Predictions of a model fitted to DFT (not calculations):

* Ag2YAlO4 (P-3m1): ML-r2SCAN electron effective mass 0.54 electron masses